# A fitted model's guesses for materials that may not exist (not simulated directly)

ML-r2SCAN+rVV10 with HSE06 band edges run on tungsten (110)/TiO2-terminated strontium titanate (001) (cubic perovskite structure) interface finished: electron injection barrier = 0.16 eV
ML-r2SCAN+rVV10 with HSE06 band edges run on cobalt (0001)/tungsten trioxide (001) (monoclinic tungsten trioxide structure) interface finished: electron injection barrier = 0.19 eV